Estimated by a model fitted to DFT

1. rutile SnO2 (space group P42/mnm), Si at a site normally held by Sn and the V_O defect side by side: ML-HSE06 binding energy (positive if they attract) (Si_Sn(0) + v_O(+2) → Si_Sn–v_O(+2)) 0.85 eV